formula	symmetry	theory	average electron effective mass [m₀]
orthorhombic ZrHCl3	Ima2	ML-r²SCAN+rVV10	3.8
rhombohedral GdNi2NbO6	R3	ML-r²SCAN+U	7.7
rhombohedral KUNbO6	R3	ML-r2SCAN	24.2
triclinic CeZr7O16	P1	ML-r2SCAN	47
orthorhombic Cr4OF11	Cmcm	ML-r²SCAN+U	7.2
LaNiB3O7	Cmme	ML-r2SCAN	6.4
rhombohedral Ba4Pd2MoO12	R3m	ML-r2SCAN	7.6
trigonal AcCuPH	P3m1	ML-r2SCAN	0.36